Estimated by a model fitted to DFT

Cs₂PbCl₆(111)/SnO(001) junction by ML-estimated r2SCAN+rVV10 -> ideal work of separation (W_sep) 0.25 J/m2
SrMg₂Sb₂(0001)/MnTe(0001) junction by ML-estimated r2SCAN+rVV10 -> ideal work of separation (W_sep) 0.48 J/m2
F-43m YPtSb(110) on I-42d CuInSe2(110) by ML-estimated r2SCAN+rVV10 -> ideal work of separation (W_sep) 1.18 J/m2
Zr₂InN(0001)/Ir(100) junction by ML-estimated r2SCAN+rVV10 -> ideal work of separation (W_sep) 6.72 J/m2
IrSi(010)/Er(10-11) junction by ML-estimated r2SCAN+rVV10 -> ideal work of separation (W_sep) 4.02 J/m2
YPt₂(110)/InGaSb₂(112) [zincblende (110)] junction by ML-estimated r2SCAN+rVV10 (remark: this method failed a lab check: work of separation) -> ideal work of separation (W_sep) 2.12 J/m2
Nb(110)/Ni₂Si(101) junction by ML-estimated r2SCAN+rVV10 -> ideal work of separation (W_sep) 4.54 J/m2
Pm-3m Ti3AlN(100) on Cmcm SnSe(010) by ML-estimated r2SCAN+rVV10 (remark: this method failed a lab check: work of separation) -> ideal work of separation (W_sep) 1.55 J/m2
P-6m2 MoP(10-10) on P4/mmm CoPt(101) by ML-estimated r2SCAN+rVV10 -> ideal work of separation (W_sep) 3.47 J/m2
TiSi₂(010) [Fddd]/MgPd(110) junction by ML-estimated r2SCAN+rVV10 -> ideal work of separation (W_sep) 2.42 J/m2
VIr₃(110)/HfIr₃(111) junction by ML-estimated r2SCAN+rVV10 -> ideal work of separation (W_sep) 4.88 J/m2
Rh(001) on a Ca-ended orthorhombic perovskite-structured CaTiO₃(010) substrate by ML-estimated r2SCAN+rVV10 (remark: this method failed a lab check: a work of adhesion's change between two substrates) -> separation work 1.31 J/m2
Co₂Al₉(101)/CuInS₂(101) junction by ML-estimated r2SCAN+rVV10 (remark: this method failed a lab check: work of separation) -> ideal work of separation (W_sep) 1.7 J/m2
Ta₃Al₂C(110)/Nb₃Se₄(10-10) junction by ML-estimated r2SCAN+rVV10 -> ideal work of separation (W_sep) 2.34 J/m2
BaZrO₃(100)/Mg₃NF₃(100) junction by ML-estimated r2SCAN+rVV10 -> ideal work of separation (W_sep) 2.68 J/m2
bcc W(110)/BaB₂O₄(11-20) junction by ML-estimated r2SCAN+rVV10 (remark: this method failed a lab check: work of separation) -> ideal work of separation (W_sep) 1.07 J/m2
Fm-3m ScB12(111) on R-3c Ni3C(01-12) by ML-estimated r2SCAN+rVV10 -> ideal work of separation (W_sep) 4.95 J/m2
ZrB₂(11-20)/LaCu₂(0001) junction by ML-estimated r2SCAN+rVV10 -> ideal work of separation (W_sep) 3.28 J/m2
P42/mnm RuO2(100) on P-3m1 CaMg2N2(10-11) by ML-estimated r2SCAN+rVV10 (remark: this method failed a lab check: work of separation) -> ideal work of separation (W_sep) 1.21 J/m2
P6422 TaSi2(10-10) on P63/mmc Os(0001) by ML-estimated r2SCAN+rVV10 -> ideal work of separation (W_sep) 4.3 J/m2
Cu₃Al(001)/TaC(100) junction by ML-estimated r2SCAN+rVV10 -> ideal work of separation (W_sep) 2.18 J/m2
Fd-3m LaRu2(111) on P63/mmc Co(0001) by ML-estimated r2SCAN+rVV10 -> ideal work of separation (W_sep) 2.96 J/m2
ZnIn₂Se₄(100)/LaN(100) junction by ML-estimated r2SCAN+rVV10 -> ideal work of separation (W_sep) 0.52 J/m2
Zn(0001) on CaZrO3(001) (orthorhombic perovskite structure) by ML-estimated r2SCAN+rVV10 (remark: this method failed a lab check: a work of adhesion's change between two substrates) -> separation work 0.79 J/m2
Be(0001)/Hf₂S(0001) junction by ML-estimated r2SCAN+rVV10 -> ideal work of separation (W_sep) 3.75 J/m2
hexagonal GaN(11-20)/AgAuF₄(100) junction by ML-estimated r2SCAN+rVV10 -> ideal work of separation (W_sep) 1.84 J/m2
hexagonal Co(10-10)/Y₂C(0001) junction by ML-estimated r2SCAN+rVV10 -> ideal work of separation (W_sep) 3.32 J/m2
Nb(110) on an orthorhombic perovskite-structured LaInO₃(100) substrate by ML-estimated r2SCAN+rVV10 (remark: this method failed a lab check: a work of adhesion's change between two substrates) -> separation work 3 J/m2
CuZn(110) on a matlockite-structured LaOCl(001) substrate by ML-estimated r2SCAN+rVV10 (remark: this method failed a lab check: a work of adhesion's change between two substrates) -> separation work 0.4 J/m2
Rb₂PtCl₆(100)/SnO₂(100) junction by ML-estimated r2SCAN+rVV10 -> ideal work of separation (W_sep) 0.23 J/m2
Nb₂Se(001)/SrWO₄(101) junction by ML-estimated r2SCAN+rVV10 (remark: this method failed a lab check: work of separation) -> ideal work of separation (W_sep) 0.74 J/m2
orthorhombic SrZrO₃(001)/CaF₂(111) junction by ML-estimated r2SCAN+rVV10 -> ideal work of separation (W_sep) 1.14 J/m2